Output of a DFT surrogate for materials that may not exist (not calculations):

According to ML-r2SCAN+rVV10 with HSE06 band edges, a film of cubic LaZn(110) on tetragonal ZnSnP2(101) (remark: this method failed a lab check) has an electron barrier of 0.68 eV.
At the ML-r2SCAN+rVV10 with HSE06 band edges level, a film of orthorhombic FeAl3Si2(001) on cubic SrS(100), fit 2 (remark: this method failed a lab check) shows an electron barrier of 0.56 eV.
According to ML-r2SCAN+rVV10 with HSE06 band edges, P63/mmc Cd(0001) on F-43m GaP(110) (remark: this method failed a lab check) has an electron barrier of 1.36 eV.
According to ML-r2SCAN+rVV10 with HSE06 band edges, a film of cubic Laves phase PrMg2(111) on tetragonal AlInP2(100) [zincblende (110)] (remark: this method failed a lab check; 4f levels left out) has an electron barrier of 0.88 eV.
At the ML-r2SCAN+rVV10 with HSE06 band edges level, a film of monoclinic TaSb2(20-1) on cubic CaTe(100) (remark: this method failed a lab check) shows an electron barrier of 1.58 eV.
According to ML-r2SCAN+rVV10 with HSE06 band edges, Fm-3m Au(100) on Fm-3m Li3Sb(111) (remark: this method failed a lab check) has an electron barrier of 0.84 eV.
According to ML-r2SCAN+rVV10 with HSE06 band edges, a film of monoclinic Pt6Si5(001) on monoclinic BiVO4(010) (remark: this method failed a lab check) has an electron barrier of 0.36 eV.
At the ML-r2SCAN+rVV10 with HSE06 band edges level, a film of face-centered cubic Au(111) on orthorhombic SrCaSi(001), fit 2 (remark: this method failed a lab check) shows an electron barrier of 0.61 eV.
According to ML-r2SCAN+rVV10 with HSE06 band edges, Fm-3m Au(100) on P-3m1 La2O2Se(01-11), fit 2 (remark: this method failed a lab check) has an electron barrier of 1.86 eV.
At the ML-r2SCAN+rVV10 with HSE06 band edges level, a film of body-centered cubic Nb(110) on rhombohedral Ga2O3(01-12) (remark: this method failed a lab check) shows an electron barrier of 0.55 eV.
According to ML-r2SCAN+rVV10 with HSE06 band edges, P63/mmc Cr2AlC(0001) on R3m BaTiO3(11-20) (remark: this method failed a lab check) has an electron barrier of 0.26 eV.
At the ML-r2SCAN+rVV10 with HSE06 band edges level, a film of hexagonal NbSe2(0001) on tetragonal AgGaSe2(101) (remark: this method failed a lab check) shows an electron barrier of 0.94 eV.
At the ML-r2SCAN+rVV10 with HSE06 band edges level, a film of NiAs-type RhTe(10-10) on β-Li3Sb(111) (remark: this method failed a lab check) shows an electron barrier of 1.08 eV.
According to ML-r2SCAN+rVV10 with HSE06 band edges, a film of cubic TiW(110) [bcc (110)] on cubic ZrO2(111) (remark: this method failed a lab check) has an electron barrier of 1.03 eV.
At the ML-r2SCAN+rVV10 with HSE06 band edges level, a film of cubic ScPd3(111) on cubic GaP(110) (remark: this method failed a lab check) shows an electron barrier of 1.21 eV.
At the ML-r2SCAN+rVV10 with HSE06 band edges level, a film of orthorhombic Cu3Sn(100) on tetragonal BaWO4(001) (remark: this method failed a lab check) shows an electron barrier of 1.99 eV.